# Predictions of a model fitted to DFT for materials that may not exist (not calculations)

ML-r²SCAN with hybrid band edges gives the a-Ba₀.₇Nd₀.₃O/GaN interface (remark: a learned potential made the glass; this method failed a lab check; 4f levels left out) a conduction band offset (Ba₀.₇Nd₀.₃O₁ relative to GaN) of 0.81 eV.
ML-r²SCAN with hybrid band edges predicts that the a-La₀.₈Nb₀.₂O₁.₇/Si interface (remark: a learned potential made the glass; this method failed a lab check) has a conduction band offset (La₀.₈Nb₀.₂O₁.₇ relative to Si) of 1.67 eV.
ML-r²SCAN with hybrid band edges predicts that amorphous Ge0.8Hf0.2O2 on 4H-SiC (remark: a learned potential made the glass; this method failed a lab check) has a conduction band offset (Ge₀.₈Hf₀.₂O₂ relative to 4H-SiC) of 0.26 eV.
ML-r²SCAN with hybrid band edges predicts that the a-Ti₀.₇Ta₀.₃O₂.₁₅/1L MoSe₂ interface (remark: a learned potential made the glass; this method failed a lab check) has a conduction band offset (Ti₀.₇Ta₀.₃O₂.₁₅ relative to MoSe₂) of 0.20 eV.
ML-r²SCAN with hybrid band edges predicts that amorphous Mg0.8Ga0.2O1.1 on GaN (remark: a learned potential made the glass; this method failed a lab check) has a conduction band offset (Mg₀.₈Ga₀.₂O₁.₁ relative to GaN) of 0.73 eV.
ML-r²SCAN with hybrid band edges gives the a-Cd₀.₉Ga₀.₁O₁.₀₅/4H-SiC interface (remark: a learned potential made the glass; this method failed a lab check) a conduction band offset (Cd₀.₉Ga₀.₁O₁.₀₅ relative to 4H-SiC) of -1.85 eV.
ML-r²SCAN with hybrid band edges predicts that the a-Ga₀.₉La₀.₁O₁.₅/InGaAs₂ interface (remark: a learned potential made the glass; this method failed a lab check) has a conduction band offset (Ga₀.₉La₀.₁O₁.₅ relative to InGaAs₂) of 1.01 eV.
ML-r²SCAN with hybrid band edges gives amorphous BaO on monolayer WS2 (remark: a learned potential made the glass; this method failed a lab check) a conduction band offset (BaO relative to WS₂) of 2.38 eV.
ML-r²SCAN with hybrid band edges gives the a-Hf₀.₇B₀.₃O₁.₅₉N₀.₁₈/GaAs interface (remark: a learned potential made the glass; this method failed a lab check) a conduction band offset (Hf₀.₇B₀.₃O₁.₅₉N₀.₁₈ relative to GaAs) of 2.14 eV.
ML-r²SCAN with hybrid band edges predicts that the a-Hf₀.₆Am₀.₄O₁.₈/1L MoS₂ interface (remark: a learned potential made the glass; this method failed a lab check) has a conduction band offset (Hf₀.₆Am₀.₄O₁.₈ relative to MoS₂) of 2.54 eV.
ML-r²SCAN with hybrid band edges predicts that the a-Ta₀.₇Mg₀.₃O₂.₀₅/1L WS₂ interface (remark: a learned potential made the glass; this method failed a lab check) has a conduction band offset (Ta₀.₇Mg₀.₃O₂.₀₅ relative to WS₂) of 1.25 eV.
ML-r²SCAN with hybrid band edges predicts that amorphous Ti0.8Hf0.2O2 on 4H-SiC (remark: a learned potential made the glass; this method failed a lab check) has a conduction band offset (Ti₀.₈Hf₀.₂O₂ relative to 4H-SiC) of -0.30 eV.
ML-r²SCAN with hybrid band edges gives the a-Hf₀.₉Mg₀.₁O₁.₁₆N₀.₅/Ge interface (remark: a learned potential made the glass; this method failed a lab check) a conduction band offset (Hf₀.₉Mg₀.₁O₁.₁₆N₀.₅ relative to Ge) of 2.02 eV.
ML-r²SCAN with hybrid band edges predicts that amorphous Ti0.8Si0.2O1.71N0.19 on GaN (remark: a learned potential made the glass; this method failed a lab check) has a conduction band offset (Ti₀.₈Si₀.₂O₁.₇₁N₀.₁₉ relative to GaN) of 0.82 eV.
ML-r²SCAN with hybrid band edges gives the a-ZrO₁.₂₂P₀.₅₂/GaN interface (remark: a learned potential made the glass; this method failed a lab check) a conduction band offset (Zr₁O₁.₂₂P₀.₅₂ relative to GaN) of 0.67 eV.
ML-r²SCAN with hybrid band edges predicts that the a-Al₀.₆Zr₀.₄O₁.₇/1L WS₂ interface (remark: a learned potential made the glass; this method failed a lab check) has a conduction band offset (Al₀.₆Zr₀.₄O₁.₇ relative to WS₂) of 1.74 eV.
ML-r²SCAN with hybrid band edges gives the a-Ta₀.₆Zr₀.₄O₂.₃/Si interface (remark: a learned potential made the glass; this method failed a lab check) a conduction band offset (Ta₀.₆Zr₀.₄O₂.₃ relative to Si) of 0.78 eV.
ML-r²SCAN with hybrid band edges predicts that the a-V₀.₇Ga₀.₃O₂.₂/1L WS₂ interface (remark: a learned potential made the glass; this method failed a lab check) has a conduction band offset (V₀.₇Ga₀.₃O₂.₂ relative to WS₂) of 0.04 eV.
ML-r²SCAN with hybrid band edges predicts that the a-Dy₀.₈Hf₀.₂O₁.₆/GaN interface (remark: a learned potential made the glass; this method failed a lab check; 4f levels left out) has a conduction band offset (Dy₀.₈Hf₀.₂O₁.₆ relative to GaN) of 1.44 eV.
ML-r²SCAN with hybrid band edges gives the a-B₀.₆Ga₀.₄O₁.₅/4H-SiC interface (remark: a learned potential made the glass; this method failed a lab check) a conduction band offset (B₀.₆Ga₀.₄O₁.₅ relative to 4H-SiC) of 0.98 eV.
ML-r²SCAN with hybrid band edges gives the a-Hf₀.₇Ga₀.₃O₁.₈₅/Ge interface (remark: a learned potential made the glass; this method failed a lab check) a conduction band offset (Hf₀.₇Ga₀.₃O₁.₈₅ relative to Ge) of 2.31 eV.
ML-r²SCAN with hybrid band edges predicts that amorphous La0.9Nd0.1O1.5 on GaN (remark: a learned potential made the glass; this method failed a lab check; 4f levels left out) has a conduction band offset (La₀.₉Nd₀.₁O₁.₅ relative to GaN) of 1.65 eV.
ML-r²SCAN with hybrid band edges gives the a-Si₃N₄/1L MoTe₂ interface (remark: a learned potential made the glass; this method failed a lab check) a conduction band offset (Si₃N₄ relative to MoTe₂) of 1.41 eV.
ML-r²SCAN with hybrid band edges gives the a-Si₀.₆Al₀.₄N₁.₂/Ga₂AsSb interface (remark: a learned potential made the glass; this method failed a lab check) a conduction band offset (Si₀.₆Al₀.₄N₁.₂ relative to Ga₂AsSb) of 2.20 eV.
ML-r²SCAN with hybrid band edges predicts that the a-Sc₀.₈Ge₀.₂O₁.₆/4H-SiC interface (remark: a learned potential made the glass; this method failed a lab check) has a conduction band offset (Sc₀.₈Ge₀.₂O₁.₆ relative to 4H-SiC) of 0.71 eV.
ML-r²SCAN with hybrid band edges gives the a-Y₀.₈Sc₀.₂O₁.₅/GaN interface (remark: a learned potential made the glass; this method failed a lab check) a conduction band offset (Y₀.₈Sc₀.₂O₁.₅ relative to GaN) of 1.43 eV.
ML-r²SCAN with hybrid band edges predicts that the a-Lu₀.₇Ta₀.₃O₁.₈/GaN interface (remark: a learned potential made the glass; this method failed a lab check) has a conduction band offset (Lu₀.₇Ta₀.₃O₁.₈ relative to GaN) of 1.66 eV.
ML-r²SCAN with hybrid band edges predicts that amorphous Nb0.9Ta0.1O2.5 on 4H-SiC (remark: a learned potential made the glass; this method failed a lab check) has a conduction band offset (Nb₀.₉Ta₀.₁O₂.₅ relative to 4H-SiC) of -0.17 eV.
ML-r²SCAN with hybrid band edges gives amorphous Hf0.8Si0.2O1.71N0.19 on GaN (remark: a learned potential made the glass; this method failed a lab check) a conduction band offset (Hf₀.₈Si₀.₂O₁.₇₁N₀.₁₉ relative to GaN) of 2.01 eV.
ML-r²SCAN with hybrid band edges predicts that the a-Lu₀.₈Hf₀.₂O₁.₆/4H-SiC interface (remark: a learned potential made the glass; this method failed a lab check) has a conduction band offset (Lu₀.₈Hf₀.₂O₁.₆ relative to 4H-SiC) of 0.19 eV.
ML-r²SCAN with hybrid band edges predicts that the a-Y₀.₇Si₀.₃O₁.₄₁N₀.₁₆/4H-SiC interface (remark: a learned potential made the glass; this method failed a lab check) has a conduction band offset (Y₀.₇Si₀.₃O₁.₄₁N₀.₁₆ relative to 4H-SiC) of 0.93 eV.
ML-r²SCAN with hybrid band edges gives amorphous Ta0.7Si0.3O2.35 on InAlAs2 (remark: a learned potential made the glass; this method failed a lab check) a conduction band offset (Ta₀.₇Si₀.₃O₂.₃₅ relative to InAlAs₂) of 1.07 eV.